Estimated by a model fitted to DFT

With ML-r2SCAN, we obtain for the -1 state of interstitially diffusing Co in SiC (4H) a rate-limiting migration barrier of 1.92 eV.